A fitted model's guesses for known or invented materials (not simulated directly):

The (121) facet of orthorhombic Ta7Ir4B4 (Immm, orthorhombic) was studied in ML-r2SCAN, where its E_vac − E_F equals 4.53 eV.
trigonal Sb4PSe7 (P-3m1, trigonal) was studied in ML-r2SCAN, where its modulus of elasticity in shear equals 14.0 GPa.
Within ML-HSE06, Zn3Zr2TiN6 (Pna21) is found to have an ion-clamped dielectric constant of 6.42.
Within ML-r2SCAN, Zr3Ag on amorphous ZrO2 (remark: a learned potential made the glass; this method failed a lab check) is found to have an eWF of 3.71 eV.
Within ML-r2SCAN with HSE06 band edges, an O-site vacancy (VO) in rhombohedral NaAgTa2O6 (R3, rhombohedral) (remark: further charges may be stable) is found to have a transition level ε(0/−1) measured from the VBM of 3.25 eV.
Ge and Sc on each other's sites in Sc2GeC (P63/mmc) (charge: 0) was studied in ML-r2SCAN, where its ΔE for site exchange of a nearby atom pair equals 4.92 eV.
Within ML-r2SCAN, TiTaP (P4/nmm) is found to have a ρ(300 K) of 27.7 μΩ·cm.
Within ML-r2SCAN+rVV10, the (011) surface of TlNdMnTe3 (P21) (remark: 4f levels left out) is found to have an ionization energy of 4.93 eV.
an amorphous SiO2/HfO2 stack with an oxide layer whose cations are 75% indium and 25% silver was studied in ML-r2SCAN (remark: a learned potential made the glass; this method failed a lab check; the HfO2 is largely crystalline), where its threshold voltage shift equals -0.479 V.
a β-Al1.5In0.25Ga0.25O3/β-Al0.25In0.25Ga1.5O3 heterostructure, (010) orientation, at the in-plane lattice constant of β-AlIn0.25Ga0.75O3 was studied in an ML model of a dielectric-dependent hybrid with spin–orbit coupling (remark: this method failed a lab check), where its valence-band edge of β-Al1.5In0.25Ga0.25O3 above that of β-Al0.25In0.25Ga1.5O3 equals -0.22 eV.
Within an ML model of a learned potential, amorphous silicon aluminum oxide (Si0.63Al0.37O1.815) is found to have a mass density ρ_m of 2.36 g/cm³.
Sr3Sb2OsSe2O7 (Cmcm) was studied in ML-r2SCAN+rVV10, where its E_f equals -1.97 eV atom⁻¹.
the zirconia–crystalline Cd3Pd interface was studied in ML-r2SCAN (remark: a learned potential made the glass), where its unrelaxed work of separation equals 0.57 J/m².
Within ML-r2SCAN, monoclinic C12H30N8O6Pt (C2/m, monoclinic) is found to have a direction-averaged coefficient of linear thermal expansion (CLTE) at 300 K of 21.8 10⁻⁶/K.
Within ML-r2SCAN, the (01-18) facet of rhombohedral Sc8CN3 (R-3m, rhombohedral) is found to have an E_vac − E_F of 2.97 eV.
A Ti-on-Ac substitution (TiAc) in triclinic AcLaAs2 (P1, triclinic) was studied in an ML model of the study of a defect (r2SCAN, against HSE06's band edges) (remark: further charges may be stable), where its defect formation energy (DFE) with E_F at the center of the band gap, under defect-favoring growth conditions equals 1.72 eV.